To the reader: each result here is what a machine-learned model estimates the named functional would give, not a calculation or measurement. Some random noise has been added.

Modelling one Na atom in an interstitial position sitting between the Pt film and the Si(110) surface (remark: an idealized interface) with surrogate r2SCAN, one finds that the bulk-to-interface segregation energy is -2.41 eV.
Next is N on a host lattice site at the PdGe/Ge(001) interface (remark: an idealized interface), where surrogate r2SCAN puts the interfacial segregation energy (energy at the preferred interface site, taking the semiconductor interior as zero) at -1.5 eV.
Based on surrogate r2SCAN, the interface segregation energy for interstitial Cl at the interface of La on Si(111) (remark: an idealized interface) is estimated at -5.9 eV.
Estimated segregation energy per atom (most stable interface position minus a position inside the semiconductor) for Ni3Ge on Si(110) with N at an interstitial site at the interface (remark: an idealized interface) (surrogate r2SCAN): -1.7 eV.
With the surrogate r2SCAN functional, the bulk-to-interface transfer energy (dopant energy at the best interface site minus that in the semiconductor) for a single Mn interstitial in the interfacial region of TiAl/Si(111) (remark: an idealized interface) works out to -2.4 eV.
In surrogate r2SCAN, the interfacial segregation energy associated with the Zn (hcp)/Si(110) interface with the Au_i defect (remark: an idealized interface) is -3.1 eV.
The interface segregation energy for Te on a host lattice site in the interfacial region of VNi2Ga/SiGe(110) (remark: an idealized interface), according to surrogate r2SCAN, is -2.0 eV.
Applied to one Zr atom in an interstitial position at the interface between LaSn3 and Si(110) (remark: an idealized interface), surrogate r2SCAN gives the interface segregation energy (referenced to the dopant inside the semiconductor, negative if the best interface site attracts it) as about -2.3 eV.
The surrogate r2SCAN prediction for the interfacial segregation energy (energy at the preferred interface site, taking the semiconductor interior as zero) of the Se_Si substitutional defect at the plane of contact between amorphous Y0.8Ta0.2O1.7 and SiGe3(001) (remark: an idealized interface; a learned potential made the glass) is -1.4 eV.
According to surrogate r2SCAN, the segregation energy per atom (most stable interface position minus a position inside the semiconductor) for the Nb_i defect at the plane of contact between RhSi and Si(110) (remark: an idealized interface) equals about -2.0 eV.
Turning to Si at a site normally held by Ge at the Ge(001) face beneath a layer of Ni2Si (remark: an idealized interface), the surrogate r2SCAN interfacial segregation energy (energy at the preferred interface site, taking the semiconductor interior as zero) amounts to -0.4 eV.
The segregation energy (negative when the best interface site is more stable than a site inside the semiconductor) that surrogate r2SCAN assigns to an interstitial Zn atom at the plane of contact between RhGe (MnP type) and Si(001) (remark: an idealized interface) is -1.8 eV.
The dopant segregation energy (positive if the dopant prefers the semiconductor interior to every interface site) obtained with surrogate r2SCAN for interstitial N at the interface that Si(111) forms with Ti3Rh5 (remark: an idealized interface) is about -0.93 eV.
In this work, the best-site segregation energy for interstitial F at an interface site in the ZrGe/SiGe(001) stack (remark: an idealized interface) at the surrogate r2SCAN level is -1.4 eV.
Within the surrogate r2SCAN approximation, the interface segregation energy (referenced to the dopant inside the semiconductor, negative if the best interface site attracts it) for an extra Ru atom between lattice sites in the interfacial region of HfRh/Si(001) (remark: an idealized interface) takes the value -2.9 eV.
The dopant segregation energy that surrogate r2SCAN assigns to a single vanadium interstitial at the interface of ScNi2Ga on Si(111) (remark: an idealized interface) is -2.03 eV.
